Approximate values from a learned model for possibly hypothetical materials (not first-principles results)

[ML-HSE06 hybrid DFT] Ag4K2S3 (space group No. 12), point defect V(K) (remark: further charges may be stable): transition level above valence band (0/-1) = 0.02 eV
[ML-r2SCAN meta-GGA] amorphous Nb38Sb15Se47 (remark: a learned potential made the glass): static dielectric constant = 19.9
[ML-HSE06 hybrid DFT] C14H28N2O4 (space group C2/c): estimated band gap = 6.52 eV
[ML-r2SCAN meta-GGA] PtRu/amorphous HfO2, with 7 interfacial O atoms per nm² (remark: a learned potential made the glass; this method failed a lab check): effective work function = 6.03 eV